Approximate values: calculated results with some random noise added.

The approximate HSE06 (VASP, on a learned potential's structure, coarse mesh) result for the segregation energy per defect of a Ru (10-15) grain boundary with interstitial S at site 3 and substitutional O at the loose site is about -1.52 eV.
Density functional theory with approximate r²SCAN+rVV10 with HSE06 band edges puts the valence offset (film less substrate) for F-43m CdS(110) on P-4m2 HgCdTe2(100) [zincblende (110)] at about -1.0 eV.
Based on approximate r²SCAN+rVV10 with HSE06 band edges, the conduction offset (film less substrate) for a 1:2 ordered perovskite Ba3MgNb2O9(11-20)/monoclinic Ba3As14(010) heterostructure is estimated at about 0.25 eV.
With approximate r²SCAN with HSE06 band edges, the hole barrier for largely disordered CaMo/a-ZrO2, with 2 O/nm² at the interface (remark: a learned potential made the glass; doubtful) is 4.49 eV.
The electron barrier for Fm-3m PaAs(100) on P-4m2 HgCdTe2(001) [zincblende (100)] (remark: this method failed a lab check: a barrier's change between two metals on one substrate), according to approximate r²SCAN+rVV10 with HSE06 band edges, is -0.16 eV.
System: a vacancy of O next to a vacancy of Zn in wurtzite ZnO (P63mc); functional: approximate HSE; transition level below conduction band (+2/+1): about 2.4 eV.
Approximate HSE puts the segregation energy (from the interior of InP) for substitutional Si on the Al or In site at the In0.5Al0.5As/InP(001) heterointerface (impurity sheet density 1.43×10¹⁴ cm⁻²) at about -0.05 eV.
Q: What is the approximate r²SCAN+rVV10 with HSE06 band edges valence offset (film less substrate) for a SiC(110) (F-43m)/NaCl-type LuN(100) heterostructure? A: about -0.93 eV.
Checked the approximate r²SCAN+rVV10 unrelaxed work of separation for an In(101) contact to 1L-α-In2Se3 (tetrahedral In down) and got 0.41 J/m².
In this work, the top of the highest hop in which the guest moves for diffusion of the Cu_Mo-Vac_Mo complex in bcc Mo at the approximate r²SCAN level is 1.4 eV.
The approximate HSE06 + SOC prediction for the hole barrier from the first layer into the second of the Al0.875Ga0.125P/Al0.4375Ga0.5625P heterojunction (substrate: Al0.875Ga0.125P(001)) is -0.25 eV.
Approximate HSE predicts the metastable transition level below conduction band (-1/-2) for Mg on Hf's site next to Y on Hf's site in HfO2 (Pca21) to be 4.82 eV.
We report the approximate r²SCAN+rVV10 with HSE06 band edges conduction offset (film less substrate) for a rhombohedral RbHoSe2(10-14)/cubic GaSb(110) heterostructure (remark: 4f levels left out) as 0.5 eV.
